Calculated results with some random noise added

Crystal; Symmetry; System; Method; Remark; Result
ferroelectric orthorhombic HfO2; -; nearest-neighbour configuration of the Al-on-Hf substitution and one Si atom in place of a host Hf atom; approximate HSE06; -; depth of the 0/-1 level below the CBM 4.92 eV
beta-Ga2O3; C2/m; N at an O site next to Zn on the Ga site; approximate HSE06; the host may rearrange around N_O–Zn_Ga(+4); +4/+3 transition level relative to the CBM (downward) 3.29 eV